Estimates, from a fitted model

Each compound, then its ML-estimated refractive index
CaAs<sub>2</sub>H<sub>2</sub>Cl<sub>14</sub> (P2<sub>1</sub>/c), 1.7
Y<sub>0.9</sub>Er<sub>0.1</sub>AsO<sub>4</sub>, 1.8
ammonium hexachloropalladate, 1.8
KLiO, 1.7
NaGa<sub>0.75</sub>Al<sub>0.25</sub>F<sub>4</sub>, 1.4
Cu<sub>3</sub>PtSe<sub>5</sub>, 3.7
Sr4InCN5, 2.3
Rb<sub>8</sub>Ga<sub>2</sub>S<sub>7</sub>, 1.9
La<sub>3</sub>PSe<sub>5</sub>I<sub>2</sub>, 2.7
LiLu0.995Sm0.005H4, 2.4
Ni<sub>0.2</sub>Co<sub>0.8</sub>O, 2.3
CdBr, 2.2
LiBGe<sub>3</sub>O<sub>8</sub>, 1.7
H4I3NPd (P6_3/mmc), 2.4
Ca<sub>3</sub>Fe<sub>2</sub>(SH)<sub>12</sub>, 2.1
VFeSO<sub>7</sub>, 1.9
Na<sub>3</sub>O<sub>6</sub>Sb<sub>2</sub>Y, 1.9
K<sub>2</sub>BaI<sub>4</sub>, 1.8
YNO<sub>3</sub>, 1.8
LiAgSn<sub>0.2</sub>C<sub>1.8</sub>, 2.1
ScPCu3CS7, 2.5
Rb<sub>2</sub>H<sub>4</sub>WO<sub>6</sub>, 1.6
ammonium copper trifluoride, 1.5
rubidium hexabromoplatinate, 2.1